Estimated by a model fitted to DFT

1. SiC (space group No. 216), copper interstitial migration, 3C, 2+ charge state: ML-estimated HSE06 migration barrier 1.95 eV
2. alpha-Al2O3 (space group R-3c), N on O's site next to Na on Al's site: ML-predicted HSE06 (remark: shallow levels aren't counted) trap level Et − Ev (2+/+) 1.45 eV
3. wurtzite ZnO (space group P63mc), Fe on Zn's site next to Mg on Zn's site: ML-predicted HSE06 pair binding energy (positive means attraction) for neutral pair from neutral constituents 0.02 eV
4. GaP (space group No. 216), diffusion of the Te_P-V_P complex, zinc-blende, 2+ charge state: ML-r2SCAN migration barrier 2.98 eV
5. rutile SnO2 (space group P42/mnm), Ca on Sn's site next to interstitial Co: ML-predicted HSE06 pair binding energy (positive means attraction) for Ca_Sn^{-} + Co_i^{2+} ⇌ (Ca_Sn–Co_i)^{+} 2.69 eV
6. diamond cubic Si (space group Fd-3m), Sc on Si's site next to interstitial N: ML-estimated HSE06 (remark: shallow levels aren't counted) trap level Et − Ev (+/0) 0.14 eV
7. C (space group No. 227), complex of substitutional silicon and potassium at an interstitial site: surrogate HSE06 (remark: shallow levels aren't counted) trap depth Ec − Et (+/−) 0.03 eV
8. cubic BAs (space group F-43m), W on B's site next to interstitial N: ML-HSE06 pair binding energy (positive means attraction) for W_B^{+} + N_i^{-} ⇌ (W_B–N_i)^{0} 1.36 eV
9. low quartz (SiO2), complex of beryllium at the silicon position and fluorine at an interstitial site: ML-HSE06 (remark: shallow levels aren't counted) trap level Et − Ev (−/2−) 4.38 eV
10. HfO2 (space group No. 29), complex of beryllium at the hafnium position and titanium at the hafnium position: ML-HSE06 pair binding energy (positive means attraction) for EF at the CBM -0.36 eV
11. wurtzite AlN (space group No. 186), complex of chlorine at an interstitial site and a nitrogen interstitial: surrogate HSE06 (remark: shallow levels aren't counted) trap level Et − Ev (+/0) 1.86 eV
12. monoclinic ZrO2 (space group P21/c), Ta on Zr's site next to interstitial Be: ML-estimated HSE06 (remark: shallow levels aren't counted) trap level Et − Ev (−/2−) 5.13 eV
13. wurtzite GaN (space group No. 186), complex of sulfur at the nitrogen position and beryllium at an interstitial site: surrogate HSE06 pair binding energy (positive means attraction) for S_N^{+} + Be_i^{2+} ⇌ (S_N–Be_i)^{3+} -1.13 eV
14. hexagonal BN, complex of copper at an interstitial site and hydrogen at an interstitial site: ML-estimated HSE06 pair binding energy (positive means attraction) for Cu_i^{+} + H_i^{0} ⇌ (Cu_i–H_i)^{+} 1.73 eV
15. 2H-WSe2 (space group No. 194), complex of boron at the tungsten position and oxygen at the selenium position: surrogate HSE06 pair binding energy (positive means attraction) for B_W^{3-} + O_Se^{0} ⇌ (B_W–O_Se)^{3-} 0.05 eV
16. Ga2O3 (space group No. 12), diffusion of the W_Ga-V_Ga complex, β-phase, 3- charge state: ML-estimated r2SCAN migration barrier 2.62 eV
17. zinc-blende ZnTe, complex of rhenium at the zinc position and rhenium at the zinc position: ML-estimated HSE06 (remark: shallow levels aren't counted) trap level Et − Ev (2+/+) 0.77 eV
18. c-In2O3, complex of silver at the indium position and sodium at an interstitial site: ML-predicted HSE06 (remark: shallow levels aren't counted) trap level Et − Ev (2+/+) 0.15 eV
19. LiTaO3 (space group R3c), Ge migration by the interstitial mechanism, rhombohedral, charge +4: ML-r2SCAN migration barrier 2.63 eV
20. zinc-blende ZnS (space group F-43m), Ba on Zn's site next to Na on Zn's site: ML-predicted HSE06 pair binding energy (positive means attraction) for neutral pair from neutral constituents 0.28 eV
21. 2H-MoS2 (space group No. 194), complex of aluminum at the molybdenum position and fluorine at an interstitial site: ML-estimated HSE06 (remark: shallow levels aren't counted) trap level Et − Ev (−/2−) 0.35 eV
22. zinc-blende GaAs (space group F-43m), F on As's site next to Y on Ga's site: ML-predicted HSE06 (remark: shallow levels aren't counted) trap depth Ec − Et (0/2−) 0.11 eV
23. TiO2 (space group I41/amd), Co migration by the interstitial mechanism, anatase, charge +1: ML-r2SCAN migration barrier 0.77 eV
24. cubic InP (space group No. 216), complex of silver at the indium position and zinc at the indium position: ML-estimated HSE06 pair binding energy (positive means attraction) for Ag_In^{0} + Zn_In^{-} + h⁺ ⇌ (Ag_In–Zn_In)^{0} 0.29 eV